In place of calculations or measurements, all entries below give a machine-learned model's estimate of what the named method would yield. Some random noise has been added.

The predicted pairwise binding energy for Sb substituting for Al and the P-on-N substitution in adjacent positions in the wurtzite AlN lattice (remark: all defects neutral), using ML-predicted HSE06, is 1.0 eV.
The segregation energy (best interface site versus semiconductor bulk, negative values favour pile-up) that ML-predicted r2SCAN assigns to the vanadium interstitial located at the Si(111)/Pt boundary (remark: an idealized interface) is -2.0 eV.
Entry for a complex of the Zr-on-Al substitution and Cl substituting for O at nearest-neighbour separation in α-Al2O3: ML-predicted HSE06 neutral complex binding energy = 0.3 eV.
For a system consisting of one Be atom in place of a host Si atom at the interface between Mo2C and Si(110) (remark: an idealized interface), the ML-predicted r2SCAN interface segregation energy (referenced to the dopant inside the semiconductor, negative if the best interface site attracts it) is -1.5 eV.
